Estimates for ideal, clean interfaces

With estimated r2SCAN+rVV10, we obtain for Pm-3n Cr3Si(111) on P63mc InN(0001)A (remark: this method failed a lab check: work of separation) a separation work of 3.64 J m-2.

Calculations on a Zn (0001)/GaAs (111)B stack with estimated r2SCAN+rVV10 (remark: this method failed a lab check: work of separation) yield a separation work of 1.28 J m-2.

With estimated r2SCAN+rVV10, we obtain for a HfIr₃ (100)/Sr₃Sn₂O₇ (100) stack (remark: this method failed a lab check: work of separation) a separation work of 2.41 J m-2.

Calculations on a TiPtGe (110)/CaPtO₃ (001) stack with estimated r2SCAN+rVV10 yield a separation work of 2.5 J m-2.